MnAsFeO₆ (space group #60) was studied in ML-r2SCAN+U, where its C11 equals 350 GPa.
Within ML-r²SCAN, Ti₂Fe₂Cu₂InH (space group #115) is found to have a C11 of 225 GPa.
Within ML-r²SCAN, CaGaRuP₂ (space group #119) is found to have a C11 of 182 GPa.
ZrSrPtIn (space group #216) was studied in ML-r²SCAN, where its C11 equals 98 GPa.
Sr3BCNBr2 (space group Pnma) was studied in ML-r²SCAN, where its C11 equals 68 GPa.
Cu2AtBr3 (space group C2/m) was studied in ML-r2SCAN+rVV10, where its C11 equals 38 GPa.
BeZnCo₄P₄H₄O₂₀ (space group #14) was studied in ML-r2SCAN+U, where its C11 equals 165 GPa.
TiIn₄Cu₂Se₉ (space group #6) was studied in ML-r2SCAN+rVV10, where its C11 equals 68 GPa.
Within ML-r²SCAN, Na₇SrLu₂B₁₅O₃₀ (space group #155) is found to have a C11 of 96 GPa.
KFeAlH6 (space group Imma) was studied in ML-r²SCAN, where its C11 equals 105 GPa.
AgCr₃Ta₄O₁₂ (space group #204) was studied in ML-r²SCAN, where its C11 equals 393 GPa.
Within ML-r²SCAN, Ra₄(CN₂)N₂ (space group #62) is found to have a C11 of 66 GPa.
CdMnGa₄Se₈ (space group #181) was studied in ML-r2SCAN+rVV10 and HSE06, where its C11 equals 68 GPa.
Within ML-r²SCAN, Sc₁₃Ni₄Ga₃ (space group #137) is found to have a C11 of 129 GPa.
Nb₂B₅ (space group #59) was studied in ML-r²SCAN, where its C11 equals 596 GPa.
KAg₄S₃ (space group #123) was studied in ML-r²SCAN, where its C11 equals 72 GPa.